Formula & Space group & Method & Resistivity at 300 K [μΩ cm] \\
\hline
DyGaCoAg & F-43m & ML-DFT (r2SCAN) & 48 \\
MgZr3Bi4 & P63/mmc & ML-DFT (r2SCAN) & 69 \\
La3GaC & Pm-3m & ML-PBEsol+SOC & 133 \\
La4Ni4Sn3Br9 & P31m & ML-DFT (r2SCAN) & 126 \\
LaGeSb & Cmcm & ML-DFT (r2SCAN) & 26.1 \\
Zr4Zn2O & C2/m & ML-DFT-PBEsol & 78 \\
ZrTa2Ru3 & P4/mmm & ML-DFT (r2SCAN) & 39.6 \\
Sc2InN2 & Ibam & ML-DFT (r2SCAN) & 30.4 \\
Re4V3 & P-3m1 & ML-DFT (r2SCAN) & 11.8 \\
NbV2S4 & P21/m & ML-PBEsol+SOC & 169 \\
Mg3Al4Ga2Ge6 & P-3m1 & ML-DFT (r2SCAN) & 73 \\
K7LiS & P-6m2 & ML-DFT-PBEsol & 7.7 \\
YLaSn & P63/mmc & ML-PBEsol+SOC & 79 \\
LaNiPd4 & P-6m2 & ML-DFT (r2SCAN) & 32.2 \\
ZrNb5C6 & C2/m & ML-DFT (r2SCAN) & 28.8 \\
TlCrSe2 & P-3m1 & ML-DFT-PBEsol & 84 \\
La4Cu & I4/m & ML-DFT (r2SCAN) & 106 \\
Ta9As & C2/m & ML-DFT (r2SCAN) & 82 \\
Cu5Si2S7 & C2 & ML-DFT (r2SCAN) & 68 \\
Sr3Ca2Pd3Rh2 & Pnma & ML-DFT (r2SCAN) & 41.2 \\
YAl2Sn & Fm-3m & ML-PBEsol+SOC & 14.5 \\
V3MnFe2C & Fd-3m & ML-DFT-PBEsol & 148 \\
Er2UP4Pt10Rh & P4/mmm & ML-DFT (r2SCAN) & 58 \\
SrFe3Si2 & P63/mmc & ML-DFT-PBEsol & 21.7 \\